1. Se33Si43Te24 glass: ML-r2SCAN+D3 (remark: a learned potential made the glass) estimated gap without tail states 1.76 eV
2. Hf2Rh (space group P-3m1): ML-GGA-PBEsol bulk modulus 152 GPa
3. Nb0.51Lu0.29Bi0.2O2.01 glass: ML-r²SCAN (remark: a learned potential made the glass) static dielectric constant 21.5
4. Sc3Mn18Sn19 (space group P2_12_12): ML-r²SCAN plasma frequency 2.22 eV
5. amorphous Y65Al35 oxide: ML-r²SCAN (remark: a learned potential made the glass) formation energy -3.47 eV/atom
6. TiNbO4 (space group I4_1md): ML-r2SCAN+U hole mass 4.7 m_e
7. Rb2LiBiO3 (101) surface (space group Pnma): ML-r²SCAN surface energy 0.27 J/m2
8. TiAsO3 (space group P4_2/mnm): ML-r2SCAN+U and HSE06 static dielectric constant 17.0
9. Ba3SO6 (space group P2_1/c): ML-r2SCAN+U bulk modulus 91 GPa
10. LiMgAgCl4 (space group Cmmm), Cl self-interstitial (Cl_i): ML-HSE (remark: further charges may be stable) transition level above valence band (+1/0) 1.18 eV
11. W2CuAl5 (space group P-4m2): ML-r²SCAN estimated band gap 0.00 eV
12. Si0.52Sn0.37W0.11O2.11 glass: ML-r2SCAN+rVV10 (remark: a learned potential made the glass) formation energy -2.37 eV/atom
13. CuAsS2 (space group I-42d), N on the S site (N_S), under the most favorable growth conditions for the defect: ML-r2SCAN with HSE06 band edges (remark: further charges may be stable) formation energy with Fermi level in mid gap 2.24 eV
14. Zn5Te4S (space group Imm2), Li on Zn's site: ML-HSE (remark: further charges may be stable) transition level above valence band (0/-1) 0.03 eV
15. Tl3BS3 (space group P2_1/m), Tl self-interstitial (Tl_i), under the most favorable growth conditions for the defect: ML-r2SCAN with HSE06 band edges (remark: further charges may be stable) formation energy with Fermi level in mid gap 1.05 eV
16. SiBZrOxNy glass (Si:B:Zr = 47:34:19, O:N = 81:19): ML-r2SCAN+rVV10 (remark: a learned potential made the glass) Young's modulus 77 GPa